Estimated by a model fitted to DFT

With ML-estimated r2SCAN+rVV10, we obtain for AlSb(110) with a NiSi$_{2}$(110) overlayer (remark: this method failed a lab check: work of separation) a work of separation of 1.08 J/m².
Calculations on P4/mmm MnGa(001) on Pm-3m TaIr3(111) with ML-estimated r2SCAN+rVV10 yield a work of separation of 4.71 J/m².